The following values are all machine-learning estimates of the named functional's results, rather than calculations or measurements. Some random noise has been added.

The short answer is that the ML-HSE06 neutral-pair binding energy (positive when the pair is more stable than its separate neutral parts) for W at an interstitial site next to an interstitial B atom in CeO2 is 0.3 eV.
The short answer is that the ML-HSE06 pair dissociation energy (energy needed to split the neutral pair into isolated neutral defects) for the nearest-neighbour configuration of one Ba atom in place of a host Zn atom and Ru at an interstitial site in ZnS (F-43m) is 0.5 eV.
As for the nearest-neighbour configuration of the C_O substitutional defect and substitutional C on the O site in In2O3, the pair stabilization energy (energy saved by combining two neutral defects into a neutral complex) with ML-HSE06 comes out at about 3.6 eV.
Question: For an interface holding 4.9 F atoms per square nanometre between Sn(100) and B-ended aluminium diboride-type HfB2(0001) (remark: not checked against measurements), what is the relaxed separation work (lower of the values for leaving the impurity on the film or on the substrate) in ML-r2SCAN? Answer: about 1.1 J/m².
